Values estimated by a neural network for known or invented materials (not simulated directly).

Calculations on As4S3 (R-3m, No. 166) (300 K) with ML-r²SCAN+rVV10 yield a phonon frequency below which 50% of the heat is carried of 58 cm⁻¹. Calculations on K2Cu(CO3)2 (P21/c) (at 300 K) with ML-DFT-r2SCAN yield a phonon frequency below which 50% of the heat is carried of 44 cm⁻¹.